These calculated values have been blurred a little, so none is exact

{"formula": "ZrO2", "sg": "P42/nmc", "case": "Al migration by the interstitial mechanism, tetragonal, charge +3", "xc": "approximate r2SCAN meta-GGA", "remark": "1 of the search's elastic bands or relaxations gave no result, which could hide a lower path; The r2SCAN search in 96 sites also met a path whose top is at only about 2.1 eV", "migration barrier within the (0 0 1) plane [eV]": 2.55}
{"formula": "2H-Se₂W", "case": "(Cl_{Se} + Ta_{W}) complex", "xc": "approximate HSE06 hybrid DFT", "pair binding energy for EF at the VBM (positive = bound) [eV]": 0.72}
{"formula": "hexagonal La₂O₃", "sg": "P-3m1", "case": "(Oᵢ + Oᵢ) complex", "xc": "approximate HSE06 hybrid DFT", "E(+2/0) - E_VBM [eV]": 0.89}
{"formula": "HfSiO4", "sg": "I41/amd", "case": "La on Hf's site next to interstitial H", "xc": "approximate HSE06 hybrid DFT", "pair binding energy for (La_{Hf}–Hᵢ)⁻² formed from La_{Hf}⁻¹ + Hᵢ⁻¹ (positive = bound) [eV]": -0.09}
{"formula": "β-Ga₂O₃", "sg": "C2/m", "case": "(S_{O} + Gaᵢ) complex", "xc": "approximate HSE06 hybrid DFT", "remark": "S_O–Ga_i(+7) may not be converged; S_O–Ga_i(+5) may not be converged", "E_CBM - E(+7/+5) [eV]": 4.01}
{"formula": "diamond-cubic Ge", "sg": "Fd-3m", "case": "(C_{Ge} + Vac_{Ge}) complex", "xc": "approximate HSE06 hybrid DFT", "pair binding energy for (C_{Ge}–Vac_{Ge})⁻² formed from C_{Ge}⁰ + Vac_{Ge}⁻² (positive = bound) [eV]": 0.79}
{"formula": "cubic InP", "sg": "F-43m", "case": "(Cd_{In} + Vac_{In}) complex", "xc": "approximate HSE06 hybrid DFT", "remark": "Cd_In–v_In can rearrange into a lower defect; v_In can rearrange into a lower defect", "pair binding energy for (Cd_{In}–Vac_{In})⁻³ formed from Cd_{In}⁻¹ + Vac_{In}⁻² (positive = bound) [eV]": -0.26}
{"formula": "rutile SnO2", "sg": "P42/mnm", "case": "In on Sn's site next to interstitial H", "xc": "approximate HSE06 hybrid DFT", "pair binding energy for (In_{Sn}–Hᵢ)⁺¹ formed from In_{Sn}⁰ + Hᵢ⁺¹ (positive = bound) [eV]": 0.53}